Estimated by a model fitted to DFT

crystal; space group; case; theory; remark; result
monoclinic HfO2; P21/c, no. 14; Mn interstitial defect complexed with a substitutional F impurity at the O site; surrogate HSE06; shallow levels aren't counted; donor level (0/+1) below Ec 1.64 eV
diamond cubic Si; -; H interstitial defect complexed with a Cl interstitial defect; estimated HSE06; -; Eb ((Cl_i–H_i)^0 from Cl_i^+1 + H_i^-1, positive if bound) 1.72 eV
C-type Sc2O3; -; F interstitial defect complexed with a substitutional N impurity at the O site; ML-HSE06; shallow levels aren't counted; double donor level (+1/+2) below Ec 3.8 eV
alpha-quartz SiO2; -; Si interstitial complexed with a substitutional Se impurity at the O site; ML-estimated HSE06; shallow levels aren't counted; double donor level (+1/+2) above Ev 4.3 eV
Rh; Fm-3m, no. 225; diffusion of Rh-site Sb via Rh vacancies, fcc; surrogate r2SCAN; -; migration barrier 1.85 eV
4H-SiC; P63mc; S on Si's site next to vanadium (V, which isn't a vacancy) on Si's site; surrogate HSE06; shallow levels aren't counted; double donor level (+1/+2) above Ev 1.05 eV
beta-Si3N4; -; N interstitial complexed with a substitutional P impurity at the Si site; ML-estimated HSE06; -; Eb (neutral defects, positive if bound) 3.81 eV
Y2O3; Ia-3, no. 206; diffusion of Y-site W via Y vacancies, bixbyite, q = 0; ML-estimated HSE06; -; migration barrier 3.42 eV
wurtzite GaN; P63mc; Ge on Ga's site next to Sr on Ga's site; ML-estimated HSE06; -; Eb (neutral defects, positive if bound) 3.11 eV
zinc-blende SiGe; F-43m, no. 216; substitutional Ca impurity at the Ge site complexed with a substitutional C impurity at the Si site, ordered alloy; ML-estimated HSE06; -; Eb ((C_Si–Ca_Ge)^0 from C_Si^0 + Ca_Ge^0, positive if bound) 1.04 eV
wurtzite AlN; -; substitutional Cl impurity at the N site complexed with a substitutional Ba impurity at the Al site; ML-predicted HSE06; shallow levels aren't counted; double donor level (+1/+2) above Ev 0.68 eV
Si2N2O; Cmc21, no. 36; interstitial Sn (Sn_i) diffusion, orthorhombic, q = 0; ML-estimated HSE06; -; migration barrier 0.79 eV
bixbyite In2O3; Ia-3; Al on In's site next to Cd on In's site; ML-HSE06; -; Eb ((Al_In–Cd_In)^0 from Al_In^0 + Cd_In^0, positive if bound) 0.32 eV
h-BN; P63/mmc, no. 194; substitutional Ge impurity at the B site complexed with a substitutional Cl impurity at the N site; surrogate HSE06; shallow levels aren't counted; transition level (+1/+3) above Ev 0.61 eV
corundum (Al2O3); -; substitutional Ti impurity at the Al site complexed with a substitutional Ta impurity at the Al site; surrogate HSE06; -; Eb ((Ta_Al–Ti_Al)^-1 from Ta_Al^0 + Ti_Al^-1, positive if bound) 0.96 eV
wurtzite ZnO; -; substitutional Sc impurity at the Zn site complexed with a substitutional Mg impurity at the Zn site; ML-estimated HSE06; -; Eb (neutral defects, positive if bound) 0.02 eV
alpha-quartz GeO2; P3121, no. 152; Mn interstitial defect complexed with a substitutional C impurity at the O site; ML-HSE06; -; Eb ((C_O–Mn_i)^0 from C_O^0 + Mn_i^0, positive if bound) 3 eV
TaLiO3; R3c, no. 161; interstitial Pd (Pd_i) diffusion, rhombohedral, q = +1; ML-r2SCAN; -; migration barrier 1.34 eV
2H-MoS2; -; H interstitial defect complexed with a substitutional Ba impurity at the Mo site; estimated HSE06; -; Eb (neutral defects, positive if bound) 1.7 eV
ZnGaInO4; P2/m, no. 10; substitutional Cd impurity at the In site complexed with a substitutional Al impurity at the Ga site, ordered alloy; ML-estimated HSE06; shallow levels aren't counted; donor level (0/+1) above Ev 0.1 eV
hexagonal La2O3; P-3m1; P on O's site next to a vacancy of O; ML-estimated HSE06; -; Eb ((P_O–Vac_O)^+1 from P_O^-1 + Vac_O^+2, positive if bound) 1 eV
HfZrO4; Pc; Ga on Hf's site next to Ge on Hf's site, an ordered alloy; surrogate HSE06; -; Eb (EF at the CBM, positive if bound) -0.43 eV
SnO2; P42/mnm, no. 136; interstitial vanadium diffusion, rutile, q = +2; ML-estimated r2SCAN; -; migration barrier 0.94 eV
monoclinic ZrO2; P21/c; S on O's site next to Sn on Zr's site; estimated HSE06; -; Eb ((S_O–Sn_Zr)^+4 from S_O^+4 + Sn_Zr^0, positive if bound) 0.6 eV